Task: estimate the ML-r2SCAN+rVV10 result for the AgMg(110)/rock salt-type TaN(110) interface (remark: this method failed a lab check).
Answer: W_sep 2.57 J/m2

Task: estimate the ML-hybrid DFT (HSE06) result for a S substitutional on N (S_N) in rhombohedral Ba₂MgC₆O₆N₆ (space group R3̄) (remark: further charges may be stable).
Answer: (0/-) acceptor level above the valence band 5.05 eV

Q: What does ML-r2SCAN+U+rVV10 give for NiZrCl6 (space group P-31m)?
A: The formation energy is -1.67 eV atom⁻¹.

Task: estimate the ML model of a learned potential result for a-Si₀.₅₂Mg₀.₂₄Sc₀.₂₄OxNy (N/(N+O) = 0.22).
Answer: ρ 2.95 g/cc

Task: estimate the ML-r2SCAN+rVV10 result for a-Al₁₆Ge₅₀S₁₆Se₁₈ (remark: a learned potential made the glass).
Answer: energy of formation -0.35 eV atom⁻¹

Q: What does ML-DFT (r2SCAN) give for amorphous SiO2/HfO2 with an oxide layer of 50% Ba and 50% Po (remark: a learned potential made the glass; this method failed a lab check; the HfO2 is largely crystalline)?
A: The threshold-voltage change (ΔV_TH) is -1.226 V.

Q: What does ML-DFT (r2SCAN) give for a neutral In monovacancy (V_In) in orthorhombic Sr₃Cu₂In₃ (space group Cmcm) (In-rich)?
A: The defect formation energy is 1.28 eV.

Task: estimate the ML-DFT (r2SCAN) result for a (110)-oriented tetragonal MnGa surface (space group P4/mmm).
Answer: work function 4.36 eV

Task: estimate the ML-r2SCAN+rVV10 result for ScTaO₄(110)/MgO₂H₂(0001) (remark: this method failed a lab check).
Answer: W_sep 0.75 J/m2

Task: estimate the ML-DFT (r2SCAN) result for a (110)-oriented monoclinic AcNbS₄ surface (space group P2₁/c).
Answer: ionization energy 6.32 eV

Q: What does an ML model of a dielectric-dependent hybrid with spin–orbit coupling give for the SrHfO₃/PbZr₀.₅Sn₀.₅O₃ interface on BaHf₀.₇₅Ge₀.₂₅O₃(001) (remark: this method failed a lab check)?
A: The conduction band offset (PbZr₀.₅Sn₀.₅O₃ relative to SrHfO₃) is -1.94 eV.

Q: What does ML-DFT (r2SCAN) give for a (110)-oriented cubic Y₂PtTe₂ surface (space group Pn3̄m)?
A: The work function is 3.72 eV.